These calculated values have been blurred a little, so none is exact.

Within approximate r²SCAN, the energy relative to the main interface site (as an interstitial, in the interface) for interstitial sodium at the interface of GaAs grown on (110)-oriented germanium (1.46×10¹⁴ atoms/cm²) comes to about -0.03 eV.
Turning to the Ni host with P solute at T = 450 K, the approximate r²SCAN free energy of segregation to grain boundaries amounts to about -0.85 eV.
Checked the approximate r²SCAN+rVV10 work of separation for Fd-3m NdPt2 (110)/P-3m1 Ag2F (10-10) and got 3.04 J/m².
Entry for the (F_N–Fe_Ga) defect complex in GaN: approximate HSE transition level above valence band (+2/+1) = about 1.28 eV.
Approximate r²SCAN predicts the top of the highest hop in which the guest moves for diffusion of Ni-site Pt via Ni vacancies in orthorhombic NiSi to be about 2.6 eV.
Our approximate r²SCAN with HSE06 band edges estimate of the hole barrier for TaIr3 on a CdZnTe2 (110) substrate (remark: this method failed its lab check) is 1.34 eV.
[approximate HSE] The binding energy (positive if they attract) (Fermi level at mid-gap) for the (Sn_In–V_In) defect complex in InP (remark: Sn_In–v_In can rearrange into a lower defect; v_In can rearrange into a lower defect) is 0.8 eV.
If you need the top of the highest hop in which the guest moves for diffusion of Si-site Sn via Si vacancies in 4H-CSi (2- charge state, unpaired electrons: 2), approximate r²SCAN gives about 1.44 eV.
At the approximate HSE level, the binding energy (positive if they attract) (between neutral defects) for the (B_Si–C_i) defect complex in 4H-CSi (P63mc) is 4.3 eV.
Approximate HSE06 (VASP, unrelaxed) | Si-site Al at the junction of amorphous Ti0.33(Si,Ge)0.67 with Si0.5Ge0.5 (sample no. 4, layer 5, site no. 1, local environment: 1 Ge, 3 Si) | segregation energy from the bulk | -0.57 eV
